Estimates for ideal, clean interfaces

Compound	Functional	Remark	Work of separation [J/m²]
B-terminated MgB2(0001) with a Pd(111) overlayer	estimated r²SCAN+rVV10	this method has passed no lab check, and failed one on pairs that react	4.36
film of orthorhombic HfGe2(001) on hexagonal AuSn(0001)	estimated r²SCAN+rVV10	-	1.96
Pnma IrGe(011) on Fm-3m SnTe(100)	estimated r²SCAN+rVV10	this method failed a lab check: work of separation	1.34
film of cubic Ni(110) on tetragonal TiAl(101)	estimated r²SCAN+rVV10	-	4.94
Fm-3m HgF2(100) on R3c LiNbO3(11-20)	estimated r²SCAN+rVV10	-	1.86
film of hexagonal TaB2(10-11) on cubic Pt(100)	estimated r²SCAN+rVV10	-	4.73
film of hexagonal Re(0001) on rhombohedral Sb2Te3(0001)	estimated r²SCAN+rVV10	this method failed a lab check: work of separation	1.71
film of hexagonal Mo2GaC(0001) on orthorhombic Pd7Se4(010)	estimated r²SCAN+rVV10	-	3.69
film of cubic Co(110) on trigonal SiO2(01-11)	estimated r²SCAN+rVV10	this method failed a lab check: work of separation	1.77
P63/mmc Ru(10-10) on Pnma ThSe2(101)	estimated r²SCAN+rVV10	this method failed a lab check: work of separation	2.44
film of cubic TiC(100) on hexagonal ThIr5(10-10)	estimated r²SCAN+rVV10	-	3.22
film of tetragonal FePt(101) on monoclinic V2O5(001)	estimated r²SCAN+rVV10	this method failed a lab check: work of separation	1.06
R-3m RbLaSe2(11-20) on P-3m1 BaMg2As2(0001)	estimated r²SCAN+rVV10	-	0.64
film of rhombohedral TiNb3O6(10-11) on cubic PbTiO3(110)	estimated r²SCAN+rVV10	-	1.78
film of trigonal TiSe2(0001) on trigonal Ta2N(0001)	estimated r²SCAN+rVV10	-	2.43
film of tetragonal AgAlS2(103) on tetragonal Cu2CdGeSe4(103)	estimated r²SCAN+rVV10	-	1.46
film of tetragonal WSi2(001) on orthorhombic Nb2B3(111)	estimated r²SCAN+rVV10	-	3.65
film of tetragonal Pt3Ge(112) on tetragonal NbTe4(110)	estimated r²SCAN+rVV10	-	1.5
film of cubic Li2Te(111) on hexagonal LaBr3(10-10)	estimated r²SCAN+rVV10	-	0.3
film of tetragonal Nb3B2(100) on tetragonal ZrAl3(101)	estimated r²SCAN+rVV10	-	3.87
film of cubic Ac(111) on cubic Ca(111)	estimated r²SCAN+rVV10	-	1.3
film of rhombohedral B13C2(01-15) on cubic Ag(100)	estimated r²SCAN+rVV10	-	2.05
Fd-3m HfMo2(100) on P-3m1 BaMg2As2(0001)	estimated r²SCAN+rVV10	this method failed a lab check: work of separation	2.24
film of cubic Cs(110) on monoclinic As2Se3(010)	estimated r²SCAN+rVV10	this method failed a lab check: work of separation	0.89